Estimates, from a fitted model

Columns: ML-estimated total thermal conductivity [W/(cm K)]; ML-estimated Debye temperature Θ_D [K]; ML-estimated highest phonon frequency ω_max [cm⁻¹]
cubic Ho$_3$PO$_7$ (Fm$\bar{3}$m, no. 225) is 0.019 430 1015
Sn$_{0.997}$Se$_{0.99}$S$_{0.01}$ is 0.015 190 186
LiIn5Se8 is 0.021 190 316
TaI$_5$ is 0.0069 99 214
ZrTa2Se6 is 0.045 200 273
DyNiO is 0.14 340 441
TaFeAs is 0.10 360 297
Mn0.8Mg0.2Bi is 0.072 160 207